Within ML-r²SCAN+rVV10, amorphous Mg70Al20Zr10 oxynitride with 16% N (remark: a learned potential made the glass) is found to have a dens. of 3.27 g cm⁻³.